Rough figures, taken from calculations and perturbed at random

compound, space group, case, functional, remark, result
wurtzite GaN, -, substitutional Be on the Ga sublattice next to a Ca_Ga substitution, approximate HSE06, -, transition level above valence band (-1/-2) 1.5 eV
W, Im-3m, "Ga hopping via vacancies, bcc, on W's site, paired with a vacancy of W", approximate r2SCAN, -, hopping barrier for long-range diffusion (in all three dimensions) 2.39 eV
"hafnon, HfSiO4", -, Si_Hf substitution next to Ti at a Hf site, approximate HSE06, -, binding energy (positive if they attract) (Si_Hf(0) + Ti_Hf(-1) → Si_Hf–Ti_Hf(-1)) 0.04 eV
2H-WSe2, -, nearest-neighbor pair of a vacant selenium site and a phosphorus atom occupying a selenium site, approximate HSE06, -, 0/-1 ionization level above the VBM -0.12 eV
diamond cubic Si, -, Si monovacancy as a nearest neighbour of one P atom in place of a host Si atom, approximate HSE06, -, binding energy (positive if they attract) (P_Si(+1) + v_Si(0) → P_Si–v_Si(+1)) 1.13 eV
monoclinic HfO2, P21/c, Sr_Hf-Li_i complex, approximate HSE06, the host may rearrange around Sr_Hf–Li_i(+1), location of ε(+1/-1) above the valence band edge 1.27 eV
α-quartz SiO2, -, B at a site normally held by Si as a nearest neighbour of C occupying one Si site, approximate HSE06, -, 0/-1 ionization level above the VBM 2.87 eV
BN, F-43m, nearest-neighbour configuration of one Si atom in place of a host B atom and C at a site normally held by B, approximate HSE06, -, thermodynamic charge transition level (+2/0) from the valence band 4.42 eV
orthorhombic Si2N2O, -, P_Si substitutional defect immediately neighbouring the P_Si substitutional defect, approximate HSE06, -, (+2/0) level measured from the valence band maximum 2.89 eV
bixbyite In2O3, Ia-3, Mo on In's site next to a vacancy of In, approximate HSE06, the host may rearrange around Mo_In–v_In(+3), charge transition level (+3/0) below the conduction band minimum 1.04 eV
HfZrO4, Pc, "nearest-neighbor pair of W on the Hf site and Mg replacing a Hf atom, an ordered alloy", approximate HSE06, -, fixed-charge binding energy (q = -2) -0.46 eV
SnO2, P42/mnm, "interstitial Mn diffusion, rutile, charge +2, unpaired electrons: 5", approximate r2SCAN, -, activation energy for migration (along [0 0 1]) 0 eV
wurtzite AlN, -, "extra, interstitial nitrogen atom paired with an extra, interstitial nitrogen atom", approximate HSE06, -, charge-conserving binding energy for N_i(-1) + N_i(0) → N_i–N_i(-1) 0.99 eV
SiC, P63mc, "diffusing Ga interstitials in charge state +3, 4H", approximate r2SCAN, -, migration energy (within the (0 0 1) plane) 1.46 eV
m-ZrO2, -, Ti replacing a Zr atom beside N at an O site, approximate HSE06, N_O–Ti_Zr(+7) may not be converged; N_O–Ti_Zr(+5) may not be converged, (+7/+5) level measured from the valence band maximum 0.78 eV
diamond-cubic Ge, -, first-neighbour pair formed by the F interstitial and an interstitial F atom, approximate HSE06, -, binding energy evaluated at mid-gap 0.5 eV